Q: What does ML-r2SCANh give for ZrV(PO$_{4}$)$_{3}$ (space group R3c, no. 161)?
A: The ε$_{∞}$ is 3.6.